orthorhombic Ba2 Sb1 Zn1 (Amm2) | ML-r2SCAN+rVV10 | Drude plasma frequency 1.8 eV
film of crystalline Nb3Fe on amorphous Al2O3 | ML-DFT-r2SCAN (remark: a learned potential made the glass; this method failed a lab check) | Φ_m,eff 4.0 eV
Ti5Al2C3(0001)/BaCu2S2(001) Schottky contact | ML-r2SCAN+rVV10 with HSE06 band edges (remark: this method failed a lab check) | n-SBH 1.2 eV
Sr in Ag at 600 K | ML-DFT-r2SCAN | Gibbs energy of GB segregation -0.9 eV
trigonal K2ReBr6 (potassium hexabromorhenate) (P-3m1) | ML-r2SCAN and HSE06 | static k value 7
Cu2InAlS4 (I-42m) | ML-DFT-r2SCAN | optical permittivity ε_opt 7.0
orthorhombic Al3 Cu3 Hf1 La2 (Amm2) | ML-DFT-r2SCAN | shear modulus μ 38 GPa
cubic Ag2 Li1 Zn1 (Fm-3m) | ML-DFT-r2SCAN | resistivity ρ at 300 K 5 μΩ·cm